Task: estimate the ML-DFT (r2SCAN) result for the (11-26) surface plane of Ni12GaIn3Sc16 in R3m.
Answer: OH adsorption energy using the regularized-restored SCAN (r²SCAN) functional -2.6 eV

Task: estimate the ML-hybrid DFT (HSE06) result for the Cu_Ge defect in HgAg4Ge2S7 in Cc (remark: further charges may be stable).
Answer: transition level ε(0/+) measured from the VBM 0.1 eV

Q: What does ML-r2SCAN+rVV10 give for amorphous Si57In19Sn19B5 oxide (remark: a learned potential made the glass)?
A: The Young's modulus of elasticity is 74 GPa.

Task: estimate the ML-hybrid DFT (HSE06) result for Fe3NdNa3O8 in R-3m (remark: 4f levels left out).
Answer: estimated Eg 0.2 eV

Task: estimate the ML-r2SCAN+rVV10 result for a Ti2CCl2 contact to 1L PtTe2.
Answer: work of separation without relaxation 0.2 J/m^2

Q: What does ML-hybrid DFT (HSE06) give for the (100) surface plane of TiAlSbO6 in P42nm (from the bulk band edges)?
A: The IP is 9.1 eV.

Task: estimate the ML-r2SCAN with HSE06 band edges result for a Ta5Sb4 contact to Si(110), with segregated Ge (remark: this method failed a lab check).
Answer: n-SBH 0.5 eV

Q: What does ML-r2SCAN+D3 give for amorphous Sb8Te92 (remark: a learned potential made the glass)?
A: The E_form is 0.1 eV per atom.

Q: What does ML-DFT (r2SCAN) give for Re7Cu16UBr7Cl in Pmmm?
A: The compression modulus is 39 GPa.

Q: What does ML-DFT (r2SCAN) give for cobalt containing dissolved lanthanum at 450 kelvin?
A: The free energy of grain boundary segregation is -2.0 eV.

Task: estimate the ML-DFT (r2SCAN) result for the (100) surface plane of AlCuLa2O6 in Pmna.
Answer: surface energy σ 1.3 J/m^2

Q: What does ML-DFT (r2SCAN) give for Al3MnHf2 in R-3m?
A: The formation enthalpy is -0.5 eV per atom.

Q: What does ML-r2SCAN with HSE06's shift give for Ge20In15Se65 glass (remark: a learned potential made the glass; this method failed a lab check)?
A: The estimated optical gap E_opt from Tauc extrapolation is 1.5 eV.

Task: estimate the ML-r2SCAN+rVV10 result for C14H18Br2N2 in Cm.
Answer: hole effective mass mp* 6 mₑ

Q: What does ML-HSE06 + spin-orbit coupling give for Al0.25In0.75P/Ge0.21875Si0.78125, coherently strained to (110)-oriented Si (remark: this method failed a lab check)?
A: The conduction band offset of Si0.78125Ge0.21875 with respect to In0.75Al0.25P is 0.0 eV.

Task: estimate the ML-r2SCAN with HSE06's shift result for amorphous Zr49Hf32Al19 oxide (remark: a learned potential made the glass; this method failed a lab check).
Answer: estimated optical gap E_opt from Tauc extrapolation 5.3 eV